Learned estimates of DFT results (not first-principles results)

Within ML-r2SCAN+rVV10, amorphous Ta67Ga28Ti5 oxide (remark: a learned potential made the glass) is found to have a dens. of 6.79 g/cm³.
A (100)-oriented surface of gallium scandium vanadium oxide GaSc2V3O12 (No. 82) was studied in ML-r²SCAN, where its valence band maximum below the vacuum level equals 8.00 eV.
Within ML-r2SCAN+rVV10, the chromium indium sulfide CrInS5 (No. 171) is found to have a hole effective mass of 3.22 m0.
MgCdSi2As4 (Pc) was studied in ML-HSEsol (remark: without LO-TO splitting), where its ω_max(Γ) equals 414 cm^-1.
Within ML-r2SCAN+rVV10, CCsF4N5Sr3 (No. 111) is found to have a bulk modulus of 50.5 GPa.
Y2ZrGe7Te12 (P42/m) was studied in ML-r2SCAN+rVV10, where its bulk modulus equals 35.2 GPa.
A (11-1)-oriented surface of indium ruthenium oxide InRuO3 (No. 13) was studied in ML-r²SCAN, where its E_surf equals 1.27 J m⁻².
Within ML-r2SCAN+rVV10, amorphous 66.7HfO2-18In2O3-15.3Bi2O3 (mol%) (remark: a learned potential made the glass) is found to have an elastic modulus of 102 GPa.